## CaPdGa4 (Cmcm), Ga migration by the vacancy mechanism, path: the easiest
ML-r²SCAN on a learned potential's paths results
migration barrier: 0.51 eV

## orthorhombic BaCuScPo2Se (No. 63), Cu(i) diffusion, ion charge: 1, path: the easiest
ML-HSE06 on a learned potential's paths results
migration barrier: 0.37 eV

## triclinic Bi2ZrO5 (No. 2), Zr(i) diffusion, ion charge: 2, path: the easiest
ML-HSE06 on a learned potential's paths results
migration barrier: 1.51 eV

## Ba4Zn(CN2)4F2 (P21/c), F migration by the vacancy mechanism, charge: -1, path: the easiest
ML-HSE06 on a learned potential's paths results
migration barrier: 1.59 eV

## tetragonal CaPdBAs (No. 129), Ca vacancy migration, path: the easiest
ML-r²SCAN on a learned potential's paths results
migration barrier: 1.22 eV

## RaNb2O6 (Pbam), Ra migration by the vacancy mechanism, charge: 2, path: the easiest
ML-HSE06 on a learned potential's paths results
migration barrier: 3.01 eV

## cubic Hf7TaN8 (No. 225), N vacancy migration, path: the easiest
ML-r²SCAN on a learned potential's paths results
migration barrier: 2.90 eV

## scheelite calcium tungsten oxide, Ca(i) diffusion, ion charge: 2, path: the easiest
ML-r²SCAN on a learned potential's paths results
migration barrier: 0.48 eV

## vigezzite (calcium metaniobate), O vacancy migration, ion charge: -2, path: the easiest
ML-r²SCAN on a learned potential's paths results
migration barrier: 0.83 eV

## tetragonal NaY2TiO5Cl (No. 129), O vacancy migration, ion charge: -2, path: the easiest
ML-r²SCAN on a learned potential's paths results
migration barrier: 0.54 eV

## orthorhombic Ru2MgO (No. 63), O vacancy migration, path: the easiest
ML-r²SCAN on a learned potential's paths results
migration barrier: 2.37 eV

## viitaniemiite (NaCaAl(PO4)(OH)F2), F vacancy migration, ion charge: -1, path: the easiest
ML-r²SCAN on a learned potential's paths results
migration barrier: 1.06 eV